Estimated by a model fitted to DFT

With estimated HSE06, we obtain for the nearest-neighbour pair of Sn substituting for Ga and Ag at a site normally held by Ga in zinc-blende GaP a binding energy (positive if they attract) (between neutral defects) of 2.34 eV.
Calculations on F interstitial, q = +1 in Si2N2O (orthorhombic) with ML-predicted r2SCAN yield a migration enthalpy of 1.38 eV.
With ML-HSE06, we obtain for the W_Al-Li_i complex in corundum (Al2O3) (remark: shallow levels aren't counted) a transition level for +2/+1 relative to the VBM of 4.71 eV.
With ML-estimated HSE06, we obtain for Ca on the Zr site beside an Ag_Hf substitution in HfZrO4 in Pc (an ordered alloy) a neutral complex dissociation energy of 0.94 eV.
With surrogate r2SCAN, we obtain for As hopping via vacancies in ZnSe in F-43m (zinc-blende, on Se's site, paired with a vacancy of Se, charge -1) a migration energy of 2.34 eV.
With ML-predicted HSE06, we obtain for the C_Al-S_O complex in rhombohedral perovskite LaAlO3 an energy lowering upon pairing, C_Al(+1) + S_O(+6) → C_Al–S_O(+7) of 1.69 eV.
With ML-HSE06, we obtain for C substituting for Si paired with Ga in place of one N atom in beta-Si3N4 in P63/m (remark: shallow levels aren't counted) an energy of the -3/-4 transition above the valence band top of 5.41 eV.
Calculations on a Zr_Al substitution paired with interstitial O in wurtzite AlN with ML-estimated HSE06 yield an equilibrium binding energy at the valence band's top of 0.16 eV.
With surrogate HSE06, we obtain for the Pd interstitial carrying total charge 0 in YF3 (orthorhombic) a migration enthalpy of 0.77 eV.
With ML-predicted r2SCAN, we obtain for substitutional Se on the O sublattice diffusing with a O vacancy with charge 0 in bixbyite Y2O3 a diffusion barrier of 2.53 eV.
With ML-r2SCAN, we obtain for Cr in interstitial configuration [0] in YOF (rhombohedral) a long-range migration barrier of 1.83 eV.
Calculations on an extra K atom between lattice sites with Be at a site normally held by Ga as its nearest neighbour in β-Ga2O3 with ML-predicted HSE06 yield a binding energy evaluated at the conduction band's bottom of 1.05 eV.
With surrogate r2SCAN, we obtain for the +1 state of P on O moving with a neighbouring V_O in HfO2 (polar orthorhombic) a long-range migration barrier of 1.68 eV.
With ML-r2SCAN, we obtain for Pd_int with charge +2 in ZnS (zinc-blende) a long-range migration barrier of 0.71 eV.
Calculations on a complex of a N_Ge substitution and a silicon atom occupying a germanium site in SiGe, ordered as zinc blende (the real alloy is random) with ML-estimated HSE06 (remark: shallow levels aren't counted) yield a transition level below conduction band (0/-1) of 0.45 eV.
Calculations on the N_i-Ni_i pair in h-BN with surrogate HSE06 (remark: shallow levels aren't counted) yield a +1/0 thermodynamic level (from VBM) of 1.55 eV.
Calculations on Zn(Ti) diffusing via V(Ti) [-4] in TiO2 in P42/mnm (rutile) with ML-estimated r2SCAN yield a kinetic barrier to long-range diffusion of 1.76 eV.
Calculations on Mn in interstitial configuration carrying total charge +3 in MgO in Fm-3m (rock-salt) with estimated HSE06 yield a migration barrier of 0.96 eV.
With ML-predicted HSE06, we obtain for Te at a Ge site paired with a Zn atom occupying a Ge site in diamond-cubic Ge a Fermi-level-dependent binding energy at mid-gap of 1.45 eV.
Calculations on the 1NN complex of Li substituting for Ga with substitutional Mg on the Ga site in ZB GaAs with ML-estimated HSE06 (remark: shallow levels aren't counted) yield a transition level above valence band (-2/-3) of 0.75 eV.
With estimated HSE06, we obtain for an interstitial Li atom with one Al atom in place of a host C atom as its nearest neighbour in C in Fd-3m a neutral binding energy of 5.63 eV.
Calculations on Nb at a site normally held by Si in the first coordination shell of an interstitial N atom in HfSiO4 in I41/amd with surrogate HSE06 yield a binding energy (positive if they attract) (Nb_Si(+1) + N_i(+3) → Nb_Si–N_i(+4)) of -0.87 eV.
Calculations on I at a site normally held by O adjacent to Sc at a site normally held by Ge in rutile GeO2 with estimated HSE06 yield an association energy for I_O(+1) + Sc_Ge(-1) → I_O–Sc_Ge(0) of 0.73 eV.
With estimated HSE06, we obtain for an interstitial H atom and P at a site normally held by O on neighbouring sites in litharge-type SnO a binding energy at E_F = the conduction band's bottom of 0.61 eV.